Approximate values from a learned model for known or invented materials (not calculations):

With ML-DFT-r2SCAN, we obtain for the (331) antifluorite diberyllium carbide surface (from the bulk band edges) an ionization energy of 4.2 eV.
With ML-DFT-HSE06, we obtain for the (001) Gd$_{3}$YO$_{6}$ surface (P2$_{1}$/m, monoclinic) (from the bulk band edges) an ionization energy of 6.0 eV.